Ba<sub>24</sub>CrZr<sub>5</sub>O<sub>36</sub> (#2), (1 -1 0) surface plane by ML-r2SCAN -> ionization energy 2.37 eV
FeSc<sub>3</sub> (#221), (1 1 0) surface plane by ML-r2SCAN -> work function 3.22 eV